Neural-network predictions for known or invented materials (not simulated directly).

| formula | space group | case | theory | remark | (0/-) CTL above the VBM [eV] |
|---|---|---|---|---|---|
| orthorhombic Na2AgAlP2 | #72 | interstitial P | ML-r²SCAN+rVV10 with HSE06 band edges | further charges may be stable | 0.84 |
| monoclinic TeO2 (tellurium(IV) oxide) | #15 | substitutional As on the Te site | ML-HSE | further charges may be stable | 0.95 |
| hexagonal GaS (gallium monosulfide) | #187 | substitutional Cl on the S site | ML-HSE | further charges may be stable | 1.80 |
| Mn2ZnSiTe3S | Cm | Mn vacancy | ML-r²SCAN with HSE06 band edges | further charges may be stable | 0.40 |
| monoclinic Hf2TiS6 | #12 | substitutional Mn on the Hf site | ML-r²SCAN+rVV10 with HSE06 band edges | further charges may be stable | 0.64 |
| tetragonal AgMg2InTe4 | #111 | Te monovacancy | ML-r²SCAN with HSE06 band edges | further charges may be stable | 1.65 |
| tetragonal K2Na4Be2O5 | #136 | K monovacancy | ML-DD-RSH-CAM | further charges may be stable | 2.40 |
| tetragonal ZnAl2GeN4 | #121 | substitutional Li on the Zn site | ML-HSE | further charges may be stable | 0.74 |
| rhombohedral Al4SiCN4 | #160 | Si monovacancy | ML-r²SCAN with HSE06 band edges | further charges may be stable | 2.16 |
| orthorhombic AsNF2 | #36 | N on the F site | ML-r²SCAN+rVV10 with HSE06 band edges | further charges may be stable | 3.04 |
| WMoS4 | Amm2 | interstitial H | ML-DD-RSH-CAM | further charges may be stable | 1.27 |
| orthorhombic AlCrS3 | #36 | Cr monovacancy | ML-r²SCAN+rVV10 with HSE06 band edges | further charges may be stable | 0.93 |
| orthorhombic TiSn7O16 | #71 | substitutional La on the Sn site | ML-HSE | further charges may be stable | 0.51 |
| tetragonal AgCuCdAsS4 | #82 | Ag on the Cd site | ML-r²SCAN with HSE06 band edges | further charges may be stable | 0.12 |
| tetragonal ordered Mg0.5Cd0.5S | #115 | S monovacancy | ML-r²SCAN with HSE06 band edges | further charges may be stable | 3.29 |
| rhombohedral Na4ZnP2 | #166 | interstitial P | ML-DD-RSH-CAM | further charges may be stable | 1.56 |
| BiTl2O4F | P32 | Bi vacancy | ML-HSE | further charges may be stable | 1.36 |
| cubic BaZrO3 (barium zirconium oxide) | #221 | substitutional F on the Zr site | ML-DD-RSH-CAM | further charges may be stable | 2.56 |
| monoclinic Tb3Pr3Re2O14 | #10 | substitutional vanadium on the Tb site | ML-HSE | further charges may be stable; 4f levels left out | 1.32 |
| Cu3VTe4 | C2/c | V on Cu's site | ML-r²SCAN+rVV10 with HSE06 band edges | further charges may be stable | 0.63 |
| MgAl2S4 | R-3m | Li on Mg's site | ML-r²SCAN+rVV10 with HSE06 band edges | further charges may be stable | 0.85 |
| monoclinic Tl2GaF5 | #15 | interstitial Ga | ML-HSE | further charges may be stable | 3.64 |
| rhombohedral YZnPO | #166 | substitutional Li on the Zn site | ML-r²SCAN with HSE06 band edges | further charges may be stable | 0.02 |
| tetragonal Ca2ZnN2 | #139 | substitutional Ni on the Ca site | ML-HSE | further charges may be stable | 1.08 |